Surrogate-model predictions:

* Al1 Bi3 O6 (No. 4): ML-DFT-r2SCAN K$_0$ 47.4 GPa
* Nb$_3$Tl$_2$Br$_9$ (C2/m, No. 12): ML-r2SCAN+rVV10 K$_0$ 19.5 GPa
* Cr$_5$Y (Cmmm, No. 65): ML-DFT-r2SCAN K$_0$ 72 GPa
* Ir$_2$Sr$_3$Sb$_3$ (C2/m, No. 12): ML-DFT-r2SCAN K$_0$ 57 GPa
* Al$_2$Fr$_3$H$_9$ (P4, No. 75): ML-DFT-r2SCAN K$_0$ 16.8 GPa
* CaIn2Ge2Te2S4 (Cccm): ML-DFT-r2SCAN K$_0$ 28.7 GPa
* Ba$_2$Mn$_4$Ga$_4$As$_4$Rh$_3$ (Amm2, No. 38): ML-DFT-r2SCAN K$_0$ 73 GPa
* Hf3TaFe (I4mm): ML-DFT-r2SCAN K$_0$ 127 GPa